ML estimates for materials that may not exist (not simulated directly).

Crystal; Space group; Theory; CB spin-splitting coefficient α [eV Å]
Ra2NI; R-3m; ML-r²SCAN with spin–orbit coupling; 0.0000